Estimates, from a fitted model

# ML-estimated lattice constant a [Å]; ML-estimated mean atomic volume [Å³/atom]
AsCeMg (P6_3/mmc): 4.528, 24.9
WC-type RuC: 2.874, 9.86
SrCo2O4 (P6_3): 6.92, 12.66
Co2KP2 (I4/mmm): 3.699, 17.47
NiIn2 (Fm-3m): 6.161, 19.09
Cu2NiSnS4 (I-4): 5.398, 19.20
TiOs1.27Rh0.06Sb (F-43m): 6.62, 17.69
GeNa2Te4Zn (I-42m): 8.20, 29.1
Na2PrTiP3O12 (P2_13): 9.82, 12.88
Cs2LiTbF6 (Fm-3m): 8.14, 17.56
Sr2KLaTi4O12 (I4/mcm): 4.955, 12.24
Er4NiAu (F-43m): 10.87, 24.1
CoEuTe (P-62m): 6.196, 23.6
Sn2H6S (P4_32_12): 6.63, 16.37
RbYSn2S6 (R-3m): 6.009, 27.7